Estimates for ideal, clean interfaces

Q: What does surrogate r²SCAN+rVV10 give for Fm-3m YB12(111) on I4/mcm CoSn2(110)?
A: The work of separation W$_{sep}$ is 2.77 J m-2.

Q: What does surrogate r²SCAN+rVV10 give for the Ce(001)/diamond-type C(110) interface (remark: this method failed its lab check)?
A: The work of separation W$_{sep}$ is 4.3 J m-2.

Task: estimate the surrogate r²SCAN+rVV10 result for the cubic CdTe(100)/monoclinic ZrO$_2$(11-1) interface.
Answer: work of separation W$_{sep}$ 0.42 J m-2

Q: What does surrogate r²SCAN+rVV10 give for P21/m TiS3(10-1) on Ibam Ba2ZnAs2(010)?
A: The work of separation W$_{sep}$ is 0.7 J m-2.

Q: What does surrogate r²SCAN+rVV10 give for R-3m Bi(0001) on P63/m Si3N4(0001) (remark: this method failed a lab check: work of separation)?
A: The work of separation W$_{sep}$ is 1.02 J m-2.

Task: estimate the surrogate r²SCAN+rVV10 result for the cubic Yb(100)/cubic PbTe(100) interface (remark: this method failed a lab check: work of separation).
Answer: work of separation W$_{sep}$ 1.33 J m-2

Q: What does surrogate r²SCAN+rVV10 give for Fm-3m VN(100) on P-62m TaN(11-20)?
A: The work of separation W$_{sep}$ is 2.85 J m-2.

Task: estimate the surrogate r²SCAN+rVV10 result for P4/mmm CoPt(101) on C2/c SrAl4O7(100) (remark: this method failed a lab check: work of separation).
Answer: work of separation W$_{sep}$ 0.79 J m-2